# Properties predicted by machine learning for materials that may not exist

| Formula | Space group | System | Method | Site-exchange energy for two neighboring atoms [eV] |
|---|---|---|---|---|
| tetragonal BaLaAlTiO₆ | P4/nmm, no. 129 | Al–Ti exchange defect, charge: 0 | ML-DFT (r2SCAN) | 0.64 |
| monoclinic Ba₆Ni₆Sb₂₃W₂ | Pc, no. 7 | Ba–Sb exchange defect, charge: 0 | ML-DFT (r2SCAN) | 2.03 |
| C14 TaFe₂ | - | Fe–Ta exchange defect, charge: 0 | ML-DFT (r2SCAN) | 0.78 |
| cubic Ba₂HoBiO₆ | Fm3̄m, no. 225 | Ho–Ba exchange defect, charge: 0 | ML-DFT (r2SCAN) | 4.21 |
| hexagonal Zr₃SnN₂ | P6₃/mmc, no. 194 | Zr–Sn exchange defect, charge: 0 | ML-DFT (r2SCAN) | 3.73 |
| tetragonal Li₉Al₃CuIr₃ | P4/mmm, no. 123 | Cu–Al exchange defect, charge: 0 | ML-DFT (r2SCAN) | 0.37 |
| NiTiGe3O9 | P-6c2 | Ge and Ti on each other's sites, charge: 0 | ML-DFT (r2SCAN) | 0.11 |
| orthorhombic PmTh₂Fe | Cmcm, no. 63 | Pm–Th exchange defect, charge: 0 | ML-DFT (r2SCAN) | 0.00 |
| orthorhombic LaGaO₃ | Pnma, no. 62 | La–Ga exchange defect, charge: 0 | ML-DFT (r2SCAN) | 5.47 |
| Mn3NiAs4 | Pm | Ni and As on each other's sites, charge: 0 | ML-DFT (r2SCAN) | 2.18 |
| Bi3GaO6 | Cmc21 | Ga and Bi on each other's sites, charge: 0 | ML-DFT (r2SCAN) | 1.89 |
| Zr4CP2N | R-3m | P and C on each other's sites, charge: 0 | ML-DFT (r2SCAN) | 1.70 |
| TiSi4Pt3O16 | F-43m | Si and Ti on each other's sites, charge: 0 | ML-DFT (r2SCAN) | 1.10 |
| SnSi3O8 | Immm | Si and Sn on each other's sites, charge: 0 | ML-DFT (r2SCAN) | -0.20 |
| Sr2Zn4CuSb3 | P-4m2 | Cu and Zn on each other's sites, charge: 0 | ML-DFT (r2SCAN) | -0.05 |
| DyRe2 | P63/mmc | Re and Dy on each other's sites, charge: 0 | ML-DFT (r2SCAN) | 4.24 |
| orthorhombic Sc₂W₄Si₅ | Ibam, no. 72 | W–Sc exchange defect, charge: 0 | ML-DFT (r2SCAN) | 1.75 |
| Fe21Ge2B6 | Fm-3m | Ge and Fe on each other's sites, charge: 0 | ML-DFT (r2SCAN) | 0.72 |
| Mn2CrAl | Fm-3m | Al and Cr on each other's sites, charge: 0 | ML-DFT (r2SCAN) | -0.02 |
| RbSbTe2 | P-1 | Rb and Sb on each other's sites, charge: 0 | ML-r²SCAN+rVV10 | 0.73 |
| tetragonal Ga₈Si | P4₂/n, no. 86 | Si–Ga exchange defect, charge: 0 | ML-DFT (r2SCAN) | 0.05 |
| orthorhombic ScNiAl₂ | Cmcm, no. 63 | Al–Ni exchange defect, charge: 0 | ML-DFT (r2SCAN) | 1.77 |
| orthorhombic KCuUTe₃ | Cmcm, no. 63 | U–Te exchange defect, charge: 0 | ML-DFT (r2SCAN) | 5.32 |
| cubic Ni₃SnGe₃PdS₄ | P2₁3, no. 198 | Ni–Ge exchange defect, charge: 0 | ML-DFT (r2SCAN) | 2.43 |